## monoclinic Ag2CdSnBr6 (P2/c)
ML-r2SCAN+rVV10 results
hole mass: 1.2 m_e

## K7Ca7CdI23 (Pna21)
ML-r2SCAN+rVV10 results
hole mass: 5 m_e

## monoclinic PuHg3TeSeI6 (C2/m)
ML-r2SCAN+rVV10 results
hole mass: 1.5 m_e

## orthorhombic RbCeAuTe3 (Cmcm)
ML-r2SCAN+rVV10 results
hole mass: 1.1 m_e

## triclinic C25H28W2O12Te2 (P1)
ML-r2SCAN+rVV10 results
hole mass: 9 m_e

## monoclinic Pb2AmTaO6 (P21/c)
ML-r2SCAN results
hole mass: 6 m_e

## orthorhombic La2Te3 (Immm)
an ML model of a calculation of effective masses (r2SCAN on HSE06+D3's structure, without spin-orbit coupling) results
mean hole mass: 0.6 mₑ

## B13H17NO3 (P-1)
ML-r2SCAN+rVV10 results
hole mass: 14 m_e

## monoclinic Tl4Zn3Cu6Ge3Te8S6 (Cc)
ML-r2SCAN+rVV10 results
hole mass: 0.8 m_e

## rhombohedral ordered Rb0.5K0.5GaH4 (R-3)
ML-r2SCAN results
hole mass: 4 m_e

## Ba3Nb6Pd4O26 (P-62m)
ML-r2SCAN results
hole mass: 6 m_e

## orthorhombic KMn4(PO4)3 (Pnnm)
ML-r2SCAN+U results
hole mass: 11 m_e

## HgCu2(PO4)2·H2O (P212121)
ML-r2SCAN results
hole mass: 10 m_e

## orthorhombic Ca(HF2)2 (Fddd)
ML-r2SCAN results
hole mass: 7 m_e

## Ag2CdSBr2 (Cmc21)
ML-r2SCAN+rVV10 results
hole mass: 2.1 m_e

## orthorhombic SbSCl (Pnma)
ML-r2SCAN+rVV10 results
hole mass: 1.2 m_e